{"compound": "interface between NbAu₂ and BP(001)", "method": "ML-DFT (r2SCAN)", "interfacial energy [J/m^2]": 1.36}
{"compound": "Ag₂O(110) covered by ScSb(100), lattice match 3", "method": "ML-r2SCAN+rVV10", "remark": "this method failed a lab check", "ideal work of separation [J/m^2]": 2.19}
{"compound": "Au(111) on LaScO3(010) (orthorhombic perovskite structure)", "method": "ML-r2SCAN+rVV10 with HSE06 band edges", "n-type Schottky barrier height [eV]": 3.99}
{"compound": "tetragonal MnIr₄Mg₂Ga", "space_group": "P4/nmm, tetragonal", "method": "ML-DFT (r2SCAN)", "estimated band-gap energy [eV]": 0.00}
{"compound": "tetragonal FeCoPd₄Be₆", "space_group": "P4/mmm, tetragonal", "method": "ML-DFT (r2SCAN)", "formation enthalpy [eV/atom]": -0.44}
{"compound": "AlGaN (Al fraction 0.25)/MgZnO (Mg fraction 0.1875) heterojunction on a (0001) GaN substrate", "method": "ML-HSE06 with spin–orbit coupling", "remark": "this method failed a lab check", "valence-band offset (first layer minus the second layer) [eV]": -0.11}
{"compound": "Ag6BiF12", "space_group": "R-3", "method": "ML-r2SCAN+rVV10", "formation enthalpy [eV/atom]": -1.53}
{"compound": "orthorhombic RhSbS", "space_group": "Pbca, orthorhombic", "system": "(001) face", "method": "ML-RPBE", "DFT (RPBE) adsorption energy for S* [eV]": 0.25}
{"compound": "Co-P-Fe metallic glass (37 at.% P and 23 at.% Fe, balance Co)", "method": "ML-DFT (r2SCAN)", "remark": "a learned potential made the glass", "mass density ρm [g cm⁻³]": 7.00}
{"compound": "orthorhombic Ba₂CdAs₂", "space_group": "Pmmn, orthorhombic", "system": "C replacing As", "method": "ML-r2SCAN+rVV10 with HSE06 band edges", "remark": "further charges may be stable", "trap level Et − Ev (+/0) [eV]": 0.13}
{"compound": "cubic ZrO₂(111)/ZnPtF₆(01-12) heterojunction, lattice match 2", "method": "ML-r2SCAN+rVV10 with HSE06 band edges", "valence-band offset (film minus the substrate) [eV]": 1.05}
{"compound": "orthorhombic Ca₂VO₃", "space_group": "Immm, orthorhombic", "method": "ML-DFT (r2SCAN)", "estimated band-gap energy [eV]": 1.81}
{"compound": "TaB(010) contact on monoclinic BiVO₄(010)", "method": "ML-r2SCAN+rVV10 with HSE06 band edges", "remark": "this method failed a lab check", "n-type Schottky barrier height [eV]": 0.34}
{"compound": "orthorhombic Ca₃Pt", "space_group": "Cmcm, orthorhombic", "system": "Pt and Ca on each other's sites, charge: 0", "method": "ML-r2SCAN+rVV10", "total energy change on exchanging the positions of two nearby atoms [eV]": 3.37}
{"compound": "hexagonal WSbI", "space_group": "P6₃mc, hexagonal", "method": "ML-r2SCAN+rVV10", "shear modulus of elasticity [GPa]": 24.7}
{"compound": "BaHf₀.₇₅Ti₀.₂₅O₃/KTa₀.₂₅Nb₀.₇₅O₃ heterojunction on a (001) KTaO₃ substrate", "method": "an ML model of a dielectric-dependent hybrid with spin–orbit coupling", "remark": "this method failed a lab check", "conduction-band offset (second layer minus the first layer) [eV]": -1.31}
{"compound": "interface between BaSi and InP(001)", "method": "ML-DFT (r2SCAN)", "interfacial energy [J/m^2]": -0.61}
{"compound": "a-Ge-Te-Se (35 at.% Te and 17 at.% Se, balance Ge)", "method": "ML-r2SCAN+rVV10", "remark": "a learned potential made the glass", "E_form [eV/atom]": 0.01}
{"compound": "monoclinic Hf₃Li₄As₄", "space_group": "Pm, monoclinic", "system": "(100) face", "method": "an ML model of the study of adsorption in HSE06+D4 (starting from r2SCAN's structures)", "HSE06-D4 adsorption energy of OH [eV]": -2.26}
{"compound": "amorphous Sb32In13Te55", "method": "ML-r2SCAN with HSE06's shift", "remark": "a learned potential made the glass; this method failed a lab check", "estimated Tauc optical gap [eV]": 0.64}
{"compound": "Sr8Ca7AgO16", "space_group": "C2/m", "method": "ML-DFT (r2SCAN)", "static relative permittivity": 18.1}
{"compound": "amorphous barium yttrium oxide (Ba₀.₉₂Y₀.₀₈O₁.₀₄)", "method": "ML-r2SCAN+rVV10", "remark": "a learned potential made the glass", "mass density ρm [g cm⁻³]": 5.45}
{"compound": "tetragonal Li₂BaSiTeSe₃", "space_group": "P4mm, tetragonal", "method": "ML-r2SCAN+rVV10", "hole effective mass [m_e]": 0.70}
{"compound": "amorphous SiO₂/HfO₂ stack with a layer of strontium oxide", "method": "ML-DFT (r2SCAN)", "remark": "a learned potential made the glass; this method failed a lab check; the HfO2 is largely crystalline", "threshold voltage shift [V]": -1.148}